Estimated by a model fitted to DFT

ML-estimated r²SCAN+rVV10 run on P4/nmm HfSiS(001) on P63/mmc Ta2GaC(0001) finished: ideal work of separation = 2.39 J/m^2
ML-estimated r²SCAN+rVV10 run on fcc Cu (111)/monoclinic CaGa4O7 (20-1) interface (remark: this method failed a lab check: work of separation) finished: ideal work of separation = 1 J/m^2
ML-estimated r²SCAN+rVV10 run on tetragonal Ta3B2 (111)/tetragonal CdGeAs2 (110) interface (remark: this method failed a lab check: work of separation) finished: ideal work of separation = 2.88 J/m^2
ML-estimated r²SCAN+rVV10 run on tetragonal AgAlS2 (103)/cubic AlAs (110) interface finished: ideal work of separation = 1.11 J/m^2
ML-estimated r²SCAN+rVV10 run on tetragonal Ni3P (101)/fcc Al (111) interface finished: ideal work of separation = 3.27 J/m^2
ML-estimated r²SCAN+rVV10 run on trigonal IrGe4 (0001)/hexagonal Re (0001) interface finished: ideal work of separation = 3.63 J/m^2
ML-estimated r²SCAN+rVV10 run on rhombohedral As (0001)/cubic TmMg (110) interface finished: ideal work of separation = 1.97 J/m^2
ML-estimated r²SCAN+rVV10 run on cubic YSb (100)/anti-Ruddlesden–Popper Ca4Bi2O (001) interface (remark: this method failed a lab check: work of separation) finished: ideal work of separation = 0.48 J/m^2